Surrogate-model predictions

formula  functional  remark  ideal work of separation [J m-2]
hexagonal SrCuAs(0001) with a hexagonal PdTe(0001) overlayer  estimated r2SCAN+rVV10  this method failed a lab check: work of separation  1.64
hexagonal Ru(10-11) with a hexagonal Tm(10-10) overlayer  estimated r2SCAN+rVV10  -  4.38
CaO(001)–TiN(001) interface  estimated r2SCAN+rVV10  this method failed a lab check: a work of adhesion's change between two substrates  0.69
I-42d CuGaSe2(110) on Pnma LaGaO3(100)  estimated r2SCAN+rVV10  -  1.22
cubic TiRu(110) with a tetragonal Hf5Te4(110) overlayer  estimated r2SCAN+rVV10  -  2.35
hexagonal NbB2(10-11) with a tetragonal Zr3Te(110) overlayer  estimated r2SCAN+rVV10  -  4.14
R-3m AgScO2(0001) on R-3m Ba3P2O8(0001)  estimated r2SCAN+rVV10  -  1.13
hexagonal Pr(0001) with a hexagonal Ti2GaC(0001) overlayer  estimated r2SCAN+rVV10  -  2.92
P42/mnm MoO2(100) on P63mc ZnO(10-10)  estimated r2SCAN+rVV10  this method failed a lab check: work of separation  0.56
cubic BaS(100) with a SiC(110) [F-43m] overlayer  estimated r2SCAN+rVV10  -  1.29
P63/mmc Ta4AlC3(0001) on I4/mmm SrGa4(103)  estimated r2SCAN+rVV10  -  3.13
tetragonal RbAgO(101) with a rhombohedral B13C2(01-12) overlayer  estimated r2SCAN+rVV10  this method failed a lab check: work of separation  1.39
Pm-3m HoTl(100) on Fm-3m HfB12(100)  estimated r2SCAN+rVV10  -  3.97
tetragonal Sn(100) with a cubic SrMg(110) overlayer  estimated r2SCAN+rVV10  -  1.49
cubic LuIr2(110) with a hexagonal BaAg5(11-21) overlayer  estimated r2SCAN+rVV10  -  2.59
tetragonal TiAlN2(001) [rock salt (100)] with a tetragonal MnGa(001) overlayer  estimated r2SCAN+rVV10  -  2.48